{"formula": "amorphous Bi57Zn23La20 oxide", "xc": "ML-r²SCAN+rVV10", "remark": "a learned potential made the glass", "Young's modulus [GPa]": 49.1}
{"formula": "melt-quenched amorphous Ta0.66Ti0.18Si0.16O2.33", "xc": "ML-r²SCAN+rVV10", "remark": "a learned potential made the glass", "Young's modulus [GPa]": 89}
{"formula": "melt-quenched amorphous BaMgOx (Ba:Mg = 66:34)", "xc": "ML-r²SCAN+rVV10", "remark": "a learned potential made the glass", "Young's modulus [GPa]": 48.9}
{"formula": "amorphous Hf61Nb19Si12Al8 oxide", "xc": "ML-r²SCAN+rVV10", "remark": "a learned potential made the glass", "Young's modulus [GPa]": 121}
{"formula": "melt-quenched amorphous TeSiSnOx (Te:Si:Sn = 37:35:28)", "xc": "ML-r²SCAN+rVV10", "remark": "a learned potential made the glass", "Young's modulus [GPa]": 62}
{"formula": "amorphous Zr40Si32Ti10Co18", "xc": "ML-DFT-r2SCAN", "remark": "a learned potential made the glass; the modulus is about 15% above a fully relaxed glass's", "Young's modulus [GPa]": 138}
{"formula": "melt-quenched amorphous titanium oxynitride (TiO0.11N1.26)", "xc": "ML-r²SCAN+rVV10", "remark": "a learned potential made the glass", "Young's modulus [GPa]": 183}
{"formula": "amorphous Si78Hf19Zr3 oxide", "xc": "ML-r²SCAN+rVV10", "remark": "a learned potential made the glass", "Young's modulus [GPa]": 70}